Surrogate-model predictions

1T'-MoTe2(001)/B2 PrMg(111) / ML-predicted r²SCAN+rVV10 / work per unit area to separate the interface into two free surfaces: 1.5 J/m²
cubic Mo3Si(111)/hexagonal BN(0001) / ML-predicted r²SCAN+rVV10 (remark: this method failed a lab check: work of separation) / work per unit area to separate the interface into two free surfaces: 0.9 J/m²